Estimated by a model fitted to DFT

We ran estimated r2SCAN+rVV10 on tetragonal Cu2CdSiTe4(001)/orthorhombic FeAs2(101) and found that its ideal work of separation (W_sep) is 1.02 J m⁻².